Values estimated by a neural network (not calculations).

ML-r2SCAN+rVV10 run on CaYAgTeSe2 (Cmcm) finished: formation enthalpy = -1.56 eV per atom
ML-r2SCAN+rVV10 run on La3AsSe6 (P-1) (remark: without LO-TO splitting) finished: highest optical phonon frequency at Γ = 227 cm⁻¹
ML-r2SCAN+rVV10 run on ML zirconium triselenide on a Ti3C2Cl2 electrode finished: unrelaxed W_sep = 0.29 J/m²
ML-HSE06+SOC run on Si0.09375Ge0.90625/Si0.84375Ge0.15625 on Ge(001) (remark: this method failed a lab check) finished: conduction-band edge of Si0.84375Ge0.15625 above that of Si0.09375Ge0.90625 = -0.67 eV
ML-r2SCAN+rVV10 run on ThMnPo3 (Cmcm), (131) surface finished: E_vac − E_VBM = 4.60 eV
ML-r2SCAN with HSE06 band edges run on ZnBeSi2N4 (I-4), Ga dopant on a Be site, in the growth regime where the defect forms most readily (remark: further charges may be stable) finished: defect formation energy E^f for a mid-gap Fermi level = -0.30 eV
ML-r²SCAN run on crystalline WVC2/alumina gate stack (remark: a learned potential made the glass) finished: rigid work of separation = 0.93 J/m²
ML-r²SCAN run on a-HfBAlOx (Hf:B:Al = 47:40:13) (remark: a learned potential made the glass) finished: dielectric constant κ (static) = 11.2
an ML model of a dielectric-dependent hybrid+SOC run on β-Al0.5In0.25Ga1.25O3/β-Al1.25Ga0.75O3 on β-Al1.25In0.25Ga0.5O3(−201) (remark: this method failed a lab check) finished: conduction-band edge of β-Al1.25Ga0.75O3 above that of β-Al0.5In0.25Ga1.25O3 = 0.79 eV
ML-r2SCAN+rVV10 run on CsBSe2 (C2/c), (010)-oriented surface finished: surface formation energy = 0.18 J/m²
ML-r²SCAN run on a-Ge-Si-O-N (cation ratio Ge:Si = 58:42, N/(N+O) = 0.12) (remark: a learned potential made the glass) finished: dielectric constant κ (static) = 5.64
ML-r2SCAN+D4 run on Tb4CdTe3S4 (Pnma), neutral vacancy on the Te sublattice, in the tellurium-rich limit finished: defect formation enthalpy ΔHf = 2.22 eV
ML-r²SCAN run on AlIr3 (Pm-3m), pair of Ir_Al and Al_Ir antisite defects, charge: 0 finished: close anti-site pair energy = 1.21 eV
ML-r2SCAN+rVV10 with HSE06 band edges run on hexagonal niobium nitride (10-12)/tetragonal strontium peroxide (001) stack (remark: this method failed a lab check) finished: n-type barrier height = 3.01 eV
ML-r2SCAN+rVV10 run on LiBa2AlSi2 (P-4m2), (103)-oriented surface finished: surface formation energy = 0.73 J/m²
ML-r²SCAN run on Li23N8H (P3m1), (10-10) surface finished: surface formation energy = 0.68 J/m²